Estimates from a network trained on simulations for possibly hypothetical materials (not first-principles results).

[ML-DFT (r2SCAN)] BaMgNi3Pd3Au (space group C2/m, no. 12): elastic constant C11 = 163 GPa
[ML-DFT (r2SCAN)] Ca-Y-Al compound Ca3Y2Al4 (space group P-3m1, no. 164): elastic constant C11 = 95 GPa
[ML-DFT (r2SCAN)] Cu-Pt compound CuPt (space group Immm, no. 71): elastic constant C11 = 328 GPa
[ML-DFT (r2SCAN)] SrMg(WO4)2 (space group P-3m1, no. 164): elastic constant C11 = 116 GPa
[ML-DFT (r2SCAN)] ZnNi2P2 (zinc nickel phosphide) (space group I4/mmm, no. 139): elastic constant C11 = 220 GPa
[ML-r2SCAN+U] cadmium cobaltite spinel: elastic constant C11 = 259 GPa
[ML-DFT (r2SCAN)] Gd2Sc12Sn6O33 (gadolinium scandium tin oxide) (space group Fd-3m, no. 227): elastic constant C11 = 295 GPa
[ML-DFT (r2SCAN)] La6MnGe2S14 (space group P3, no. 143): elastic constant C11 = 109 GPa
[ML-DFT (r2SCAN)] Mn8CO4Fr3 (space group R-3m, no. 166): elastic constant C11 = 84 GPa
[ML-DFT (r2SCAN)] Ta3O4 (tantalum oxide) (space group P6_3/m, no. 176): elastic constant C11 = 337 GPa
[ML-DFT (r2SCAN)] Ta-Nb-Mo compound TaNb4Mo3 (space group P4/mmm, no. 123): elastic constant C11 = 351 GPa
[ML-DFT (r2SCAN)] Y-Pd-Ag compound Y5Pd4Ag (space group P4/mmm, no. 123): elastic constant C11 = 136 GPa
[ML-DFT (r2SCAN)] Mg6Sb2ON (space group I-4, no. 82): elastic constant C11 = 121 GPa
[ML-DFT (r2SCAN)] Li-Zr-Sn compound LiZrSn (space group P4/nmm, no. 129): elastic constant C11 = 100 GPa
[ML-DFT (r2SCAN)] BaAlSi3 (space group Cm): elastic constant C11 = 113 GPa
[ML-DFT (r2SCAN)] TbTe3Mg7 (space group R-3c, no. 167): elastic constant C11 = 69 GPa
[ML-DFT (r2SCAN)] La-Bi-Zn-Al compound La2BiZn3Al4 (space group P-4m2, no. 115): elastic constant C11 = 117 GPa
[ML-r2SCAN+U and HSE06] AgInCr4O8 (silver indium chromium oxide) (space group F-43m, no. 216): elastic constant C11 = 237 GPa
[ML-DFT (r2SCAN)] Sc2Ga2Sn2C (scandium gallium tin carbide) (space group I4/mmm, no. 139): elastic constant C11 = 163 GPa
[ML-DFT (r2SCAN)] Fe-Pd-Rh compound FePdRh4 (space group P4/mmm, no. 123): elastic constant C11 = 397 GPa
[ML-DFT (r2SCAN)] AgBiO2 (silver bismuth oxide) (space group R-3m, no. 166): elastic constant C11 = 131 GPa
[ML-DFT (r2SCAN)] Sr-Co-In compound SrCoIn5 (space group P4/mmm, no. 123): elastic constant C11 = 101 GPa
[ML-DFT (r2SCAN)] Ti-V-Ir compound TiVIr6 (space group P4/mmm, no. 123): elastic constant C11 = 582 GPa
[ML-DFT (r2SCAN)] CaGe2O5 (space group P-6, no. 174): elastic constant C11 = 244 GPa